Machine-learning estimates, not calculations

{"formula": "zinc-blende SiGe", "case": "H_i-Se_Si, ordered alloy phase", "xc": "ML-hybrid DFT (HSE06)", "remark": "shallow levels aren't counted", "(1+/0) CTL below the CBM [eV]": 0.19}
{"formula": "C-type yttrium oxide", "case": "Fe_i-Fe_i", "xc": "estimated hybrid DFT (HSE06)", "remark": "shallow levels aren't counted", "(2+/1+) CTL above the VBM [eV]": 3.49}
{"formula": "α-quartz silica", "case": "Li_i-Ge_Si", "xc": "ML-estimated hybrid DFT (HSE06)", "E_bind (Ge_Si (q = 0) + Li_i (q = +1) ⇌ (Ge_Si–Li_i) (q = +1), energy released on pairing) [eV]": 0.02}
{"formula": "β-Si3N4", "sg": "P63/m", "case": "Nb on Si's site next to P on Si's site", "xc": "estimated hybrid DFT (HSE06)", "remark": "shallow levels aren't counted", "(1-/2-) CTL above the VBM [eV]": 4.56}
{"formula": "wurtzite zinc oxide", "case": "Li_i-Ga_Zn", "xc": "ML-predicted hybrid DFT (HSE06)", "E_bind (E_F at midgap, energy released on pairing) [eV]": -0.56}
{"formula": "3C-gallium phosphide", "case": "S_P-Li_Ga", "xc": "estimated hybrid DFT (HSE06)", "remark": "shallow levels aren't counted", "(0/1-) CTL below the CBM [eV]": 2.03}
{"formula": "baddeleyite-type hafnium oxide", "case": "H_i-P_Hf", "xc": "ML-hybrid DFT (HSE06)", "E_bind (neutral defects, energy released on pairing) [eV]": 3.48}
{"formula": "ZB indium phosphide", "case": "W_In-F_P", "xc": "estimated hybrid DFT (HSE06)", "E_bind (F_P (q = +1) + W_In (q = +1) ⇌ (F_P–W_In) (q = +2), energy released on pairing) [eV]": 0.7}
{"formula": "4H-silicon carbide", "case": "H_i-Mg_C", "xc": "estimated hybrid DFT (HSE06)", "E_bind (Mg_C (q = -1) + H_i (q = +1) ⇌ (Mg_C–H_i) (q = 0), energy released on pairing) [eV]": 2.19}
{"formula": "hexagonal La2O3", "sg": "P-3m1", "case": "Ta on La's site next to W on La's site", "xc": "ML-hybrid DFT (HSE06)", "E_bind (Ta_La (q = 0) + W_La (q = -1) ⇌ (Ta_La–W_La) (q = -1), energy released on pairing) [eV]": 1.11}
{"formula": "rutile germanium dioxide", "sg": "P42/mnm, #136", "case": "V_O-C_O", "xc": "surrogate hybrid DFT (HSE06)", "E_bind (C_O (q = +2) + V_O (q = +2) ⇌ (C_O–V_O) (q = +4), energy released on pairing) [eV]": -0.07}
{"formula": "zinc-blende CdTe", "sg": "F-43m", "case": "B on Cd's site next to interstitial H", "xc": "surrogate hybrid DFT (HSE06)", "E_bind (B_Cd (q = +1) + H_i (q = +1) ⇌ (B_Cd–H_i) (q = +2), energy released on pairing) [eV]": 0.09}
{"formula": "scandium oxide", "sg": "Ia-3, #206", "case": "interstitial Mn (Mn_i) diffusion, bixbyite, q = +3", "xc": "ML-estimated DFT (r2SCAN)", "migration barrier [eV]": 1.28}
{"formula": "HZO", "sg": "Pc, #7", "case": "F_i-Si_Zr, ordered alloy phase", "xc": "estimated hybrid DFT (HSE06)", "remark": "shallow levels aren't counted", "(1+/0) CTL above the VBM [eV]": 0.86}
{"formula": "yttrium oxyfluoride", "sg": "R-3m, #166", "case": "interstitial Ru (Ru_i) diffusion, rhombohedral, q = +2", "xc": "ML-estimated hybrid DFT (HSE06)", "migration barrier [eV]": 2.69}
{"formula": "monoclinic ZrO2", "sg": "P21/c", "case": "Nb on Zr's site next to interstitial Ni", "xc": "ML-hybrid DFT (HSE06)", "remark": "shallow levels aren't counted", "(1+/0) CTL above the VBM [eV]": 3.73}
{"formula": "2H-MoS2", "sg": "P63/mmc", "case": "O on S's site next to interstitial Be", "xc": "surrogate hybrid DFT (HSE06)", "E_bind (O_S (q = 0) + Be_i (q = 0) ⇌ (O_S–Be_i) (q = 0), energy released on pairing) [eV]": 0.39}
{"formula": "β-Ga2O3", "sg": "C2/m", "case": "F on O's site next to Ta on Ga's site", "xc": "estimated hybrid DFT (HSE06)", "E_bind (F_O (q = +1) + Ta_Ga (q = 0) ⇌ (F_O–Ta_Ga) (q = +1), energy released on pairing) [eV]": 0.01}
{"formula": "InGaZnO4", "sg": "P2/m", "case": "Ta on In's site next to interstitial F, an ordered alloy", "xc": "estimated hybrid DFT (HSE06)", "E_bind (neutral defects, energy released on pairing) [eV]": 2.92}
{"formula": "magnesium oxide", "sg": "Fm-3m, #225", "case": "interstitial I (I_i) diffusion, rock-salt, q = +1", "xc": "surrogate DFT (r2SCAN)", "migration barrier [eV]": 1.67}
{"formula": "zinc-blende gallium arsenide", "sg": "F-43m, #216", "case": "Cl_i-V_Ga", "xc": "surrogate hybrid DFT (HSE06)", "remark": "shallow levels aren't counted", "(1-/2-) CTL above the VBM [eV]": 0.54}
{"formula": "diamond cubic silicon", "case": "F_i-Cr_i", "xc": "ML-estimated hybrid DFT (HSE06)", "E_bind (Cr_i (q = +1) + F_i (q = +1) ⇌ (Cr_i–F_i) (q = +2), energy released on pairing) [eV]": -0.07}
{"formula": "rutile titanium dioxide", "case": "V_O-Sr_Ti", "xc": "ML-estimated hybrid DFT (HSE06)", "E_bind (Sr_Ti (q = -2) + V_O (q = +2) ⇌ (Sr_Ti–V_O) (q = 0), energy released on pairing) [eV]": 0.62}
{"formula": "zinc selenide", "sg": "F-43m, #216", "case": "Fe–vacancy pair moving on the Zn sublattice, zinc-blende, q = 0", "xc": "ML-predicted DFT (r2SCAN)", "migration barrier [eV]": 1.54}